These calculated values have been blurred a little, so none is exact

compound, space group, system, functional, remark, result
HfO2, Pca21, "C migration by the vacancy mechanism, polar orthorhombic, on O's site, paired with a vacancy of O, charge -2", approximate HSE06, -, migration energy barrier along the [0 0 1] direction 2.76 eV
3C-SiC, F-43m, C on Si's site next to interstitial H, approximate HSE06, -, association energy (positive = bound) for (C_Si–H_i)^{×} formed from C_Si^{×} + H_i^{•} + e⁻ 2.44 eV
alpha-aluminium oxide, -, carbon–carbon defect pair (C_Al–C_Al), approximate HSE06, the host may rearrange around C_Al–C_Al(0); C_Al–C_Al(0) may not be converged, association energy (positive = bound) for (C_Al–C_Al)^{×} formed from C_Al^{×} + C_Al^{×} 5.54 eV
wurtzite AlN, P63mc, S on N's site next to Sc on Al's site, approximate HSE06, -, charge-state transition level (+/0) referenced to the VBM 5.08 eV